ML-r2SCAN meta-GGA predicts that the (001) facet of Mg8Ir2Ag (C2/m) has an E_vac − E_F of 3.4 eV.
ML-HSE06 hybrid DFT gives S on Ag's site in AgScS2 (I41/amd) (remark: further charges may be stable) a (+/0) thermodynamic transition level above the valence band edge of 0.3 eV.
ML-r2SCAN meta-GGA gives BaPbHf2(BO3)4 (R-3c) an effective mass (holes) of 2.4 m0.
an ML model of a dielectric-dependent hybrid + spin-orbit coupling gives the interface of β-Al1.25Ga0.75O3 with β-Al0.5In0.25Ga1.25O3 on β-Al0.25In0.25Ga1.5O3(001) (remark: this method failed a lab check) a band offset CBM(β-Al0.5In0.25Ga1.25O3) − CBM(β-Al1.25Ga0.75O3) of -0.9 eV.
ML-r2SCAN meta-GGA gives Ag2CaSnTe2S2 (C2) a high-frequency dielectric constant ε_∞ (r2SCAN) of 7.5.
ML-HSE06 hybrid DFT predicts that a vacant oxygen site in Sr2Y2O5 (C2/m) (remark: further charges may be stable) has a (+/0) thermodynamic transition level above the valence band edge of 4.1 eV.
ML-r2SCAN meta-GGA predicts that Ca5Ga2Pd (I4/mcm) has a bulk modulus of 35 GPa.
ML-r2SCAN meta-GGA predicts that BePO2N (P21) has an E_f of -2.0 eV atom⁻¹.
ML-r2SCAN+rVV10 with HSE06 band edges predicts that Re(0001) on Si3N4(0001) (α-silicon nitride structure) has an electron Schottky barrier of 3.9 eV.
ML-r2SCAN+rVV10 gives C-type Pr2O3 (110) on top of Al (110) (remark: this method failed a lab check) a work of separation of 1.8 J/m2.
ML-r2SCAN meta-GGA predicts that the (001) facet of MgCoGeO4 (Imma) (from the bulk band edges) has a valence band maximum below the vacuum level of 6.4 eV.
an ML model of a learned potential gives silicon tantalum strontium oxynitride glass (Si0.71Ta0.26Sr0.03O1.45N0.433) a density ρ of 3.9 g cm⁻³.
ML-HSE06 hybrid DFT predicts that Ho(TeO3)Cl (C2) (remark: 4f levels left out) has an estimated VBM–CBM gap of 4.9 eV.
ML-r2SCAN meta-GGA predicts that the Ni_P + P_Ni antisite pair in HfNiP (P-6m2) (charge: 0) has a swap energy ΔE_swap for two nearby atoms of 2.6 eV.
ML-r2SCAN meta-GGA predicts that V2SiC (R3m) has an electron-phonon resistivity at 300 K of 21 μΩ-cm.
ML-r2SCAN+rVV10 with HSE06 band edges gives Pd(111) on LiNbO3(11−20) (lithium niobate structure) an electron Schottky barrier of 1.4 eV.
ML-r2SCAN+rVV10 predicts that KLa3TmZrPSe10 (P21/c) has an E_f of -1.8 eV atom⁻¹.
ML-r2SCAN+rVV10 predicts that ML Bi2Te3 in contact with NbSe2 has a work of separation without relaxation of 0.3 J/m2.
ML-r2SCAN with HSE06's shift gives Se0.44W0.37As0.19 glass (remark: a learned potential made the glass; this method failed a lab check) an estimated optical gap E_opt from Tauc extrapolation of 1.9 eV.
ML-r2SCAN+rVV10 with HSE06 band edges gives Au (111) deposited on paratellurite-structured TeO2 (101) an electron Schottky barrier of 1.9 eV.
ML-r2SCAN+rVV10 predicts that Hf4H12C9N8 (P-31c) has an estimated VBM–CBM gap of 1.3 eV.
ML-r2SCAN meta-GGA predicts that Nb4Hg4Te3Se9 (Pna21) has a high-frequency dielectric constant ε_∞ (r2SCAN) of 13.
ML-r2SCAN meta-GGA gives Sr13Bi6O4 (P4mm) an estimated VBM–CBM gap of 0.8 eV.
ML-r2SCAN meta-GGA gives a film of ErSi on Ga2AsSb (001) a specific interfacial energy of -0.1 J/m2.